Estimates from a network trained on simulations.

Crystal; Symmetry; Theory; Electronic permittivity
Mo2ReO8; P213; ML-r2SCAN+U and HSE06; 4.30